These calculated values have been blurred a little, so none is exact

We ran approximate r2SCAN on Ga interstitial [+3] in Hf0.5Zr0.5O2 in hafnia's polar orthorhombic form, with Hf and Zr in alternate (001) planes and found that its diffusion barrier (along [1 0 0]) is 2.03 eV.
We ran approximate HSE06 on Zr substituting for Hf immediately neighbouring Sr at a site normally held by Hf in polar orthorhombic HfO2 and found that its 0/-2 ionization level above the VBM is 1.43 eV.
When substitutional F on the O site in the first coordination shell of Y occupying one Zr site in monoclinic ZrO2 is calculated with approximate HSE06, the Fermi-level-dependent binding energy at the conduction band's bottom is 0.39 eV.
When substitutional boron on the silicon sublattice beside boron replacing a silicon atom in 4H-SiC is calculated with approximate HSE06, the E_B (neutral) is 1.13 eV.
We ran approximate HSE06 on Mg at a B site paired with a H_i interstitial in c-BN and found that its transition level above valence band (0/-2) is 4.23 eV.
We ran approximate HSE06 on a vacancy left by a missing Ge atom directly beside B substituting for Ge in diamond-cubic Ge (Fd-3m) and found that its binding energy associated with B_Ge(-1) + v_Ge(0) + h⁺ → B_Ge–v_Ge(0) is 0.15 eV.
We ran approximate HSE06 on the first-neighbour pair formed by the O vacancy and substitutional F on the O site in rock-salt MgO and found that its binding energy associated with F_O(+1) + v_O(+2) → F_O–v_O(+3) is -1.32 eV.
When the Ga_Sn-Zn_Sn pair in rutile SnO2 is calculated with approximate HSE06 (remark: the host may rearrange around Ga_Sn–Zn_Sn(0)), the binding energy of the neutral pair is 1.67 eV.
We ran approximate HSE06 on the B_C-Sn_C pair in diamond and found that its association energy for B_C(-1) + Sn_C(0) + 2 h⁺ → B_C–Sn_C(+1) is 2.58 eV.
When the Hf_Si-Si_N complex in β-Si3N4 is calculated with approximate HSE06 (remark: some electrons of Hf_Si–Si_N(-3) may be the host's own; some electrons of Hf_Si(-2) may be the host's own), the binding energy (Fermi level at the conduction band's bottom) is -0.01 eV.
We ran approximate HSE06 on the nearest-neighbour pair of Cl on the O sublattice and Cl occupying one O site in cuprite Cu2O and found that its energy of the 0/-1 transition above the valence band top is 0.85 eV.
We ran approximate HSE06 on a nearest-neighbor pair of the Ga vacancy and Zn in place of one Ga atom in zinc-blende GaP (remark: Zn_Ga–v_Ga(0) can rearrange into a lower defect; the host may rearrange around Zn_Ga–v_Ga(0); Zn_Ga–v_Ga can rearrange into a lower defect; v_Ga can rearrange into a lower defect) and found that its binding energy (positive if they attract) (Zn_Ga(-1) + v_Ga(0) + h⁺ → Zn_Ga–v_Ga(0)) is 1 eV.
We ran approximate HSE06 on N on O's site next to a vacancy of O in beta-Ga2O3 and found that its +1/-1 level relative to the VBM is 3.9 eV.
When interstitial Mn [0] in ZrSiO4 (I41/amd) (zircon-type, unpaired electrons: 3) is calculated with approximate r2SCAN, the migration enthalpy (along [0 0 1]) is 0.45 eV.
When a single La atom replacing Hf in the first coordination shell of F on the O sublattice in HfSiO4 (I41/amd) is calculated with approximate HSE06, the reaction energy gain for F_O(+1) + La_Hf(0) → F_O–La_Hf(+1) is 0.57 eV.
When a nearest-neighbor pair of a C atom occupying a Si site and a C atom occupying an O site in alpha-quartz SiO2 (P3221) is calculated with approximate HSE06 (remark: C_O–C_Si(+4) may not be converged; the host may rearrange around C_O–C_Si(+4)), the stabilization energy of the pair in C_O(+2) + C_Si(+1) + h⁺ → C_O–C_Si(+4) is 3.26 eV.